Surrogate-model predictions

Formula & Case & Theory & Result \\
\hline
sapphire (Al2O3) & S on O's site next to Ti on Al's site & ML-estimated HSE06 & binding energy for E_F pinned at mid-gap 0.36 eV \\
monoclinic HfO2 & yttrium on the hafnium site paired with interstitial nickel & estimated HSE06 & fixed-charge binding energy (q = -3) -0.09 eV \\
wurtzite GaN & single Sb atom replacing Ga with a vacancy on the Ga sublattice as its nearest neighbour & ML-HSE06 & association energy for Sb_Ga(+2) + v_Ga(-2) → Sb_Ga–v_Ga(0) 2.25 eV \\
3C-SiC & extra, interstitial Na atom beside F in place of one Si atom & estimated HSE06 & binding energy (positive if they attract) (between neutral defects) 2.18 eV \\
silicon & single S atom replacing Si adjacent to the Pd_Si substitutional defect & surrogate HSE06 & charge-conserving binding energy for Pd_Si(0) + S_Si(+1) → Pd_Si–S_Si(+1) 1.54 eV \\